Learned estimates of DFT results for possibly hypothetical materials (not calculations)

[ML-HSE06 hybrid DFT] silver bismuth sulfide (Fd-3m, #227): estimated band gap = 1.41 eV
[ML-HSE06 hybrid DFT] Ba₈Cu₃P₈RhAu₄ (C222, #21): estimated band gap = 0.00 eV
[ML-HSE06 hybrid DFT] SrSnF₄ (Cmce, #64): estimated band gap = 4.60 eV
[ML-HSE06 hybrid DFT] K₂LiAlP₂ (Ibam, #72): estimated band gap = 2.60 eV
[ML-HSE06 hybrid DFT] Tl₅LiO₂Se (P4/mmm, #123): estimated band gap = 0.46 eV
[ML-HSE06 hybrid DFT] Si₃GeO₄ (R-3m, #166): estimated band gap = 2.44 eV
[ML-GW (G₀W₀@r2SCAN)] Mg3Zn5Pt4S16 (P2/m): estimated band gap = 1.87 eV
[ML-HSE06 hybrid DFT] NaInTeS (C2): estimated band gap = 2.48 eV
[ML-HSE06 hybrid DFT] Rb₂LiPaSe₄ (P2/m, #10): estimated band gap = 2.21 eV
[ML-HSE06 hybrid DFT] Ca3IrSb3Ge2 (P-62m): estimated band gap = 0.00 eV
[ML-HSE06 hybrid DFT] Sr₄Ni₃Ag₃Sb₅As (R3m, #160): estimated band gap = 0.00 eV
[ML-HSE06 hybrid DFT] CoP3H21C16O18 (P21/c): estimated band gap = 3.62 eV
[ML-HSE06 hybrid DFT] Fe₂PbO₅ (Pbam, #55): estimated band gap = 2.01 eV
[ML-HSE06 hybrid DFT] PbLaSn₂SiAs₃S₁₂ (P1, #1): estimated band gap = 2.49 eV
[ML-HSE06 hybrid DFT] FrCaCl₃ (P2₁, #4): estimated band gap = 6.50 eV
[ML-HSE06 hybrid DFT] SrMnGeO₅ (Pbam, #55): estimated band gap = 3.27 eV
[ML-HSE06 hybrid DFT] TlCrSeO₆ (Amm2, #38): estimated band gap = 1.48 eV
[ML-HSE06 hybrid DFT] BeZn₂SiAsPSe₂ (Pmm2, #25): estimated band gap = 1.72 eV
[ML-HSE06 hybrid DFT] Na2Sb2SO5F4 (P-6m2): estimated band gap = 5.35 eV
[ML-HSE06 hybrid DFT] Ta₂CoCuGe₂ (I-42m, #121): estimated band gap = 0.64 eV
[ML-HSE06 hybrid DFT] barium platinate (P6₃cm, #185): estimated band gap = 3.70 eV
[ML-HSE06 hybrid DFT] ScNiAsO (P4/nmm, #129): estimated band gap = 0.00 eV
[ML-HSE06 hybrid DFT] Sr₂CaSnTe₄ (C2, #5): estimated band gap = 1.95 eV
[ML-HSE06 hybrid DFT] CsAgSn₃ (I4mm, #107): estimated band gap = 0.00 eV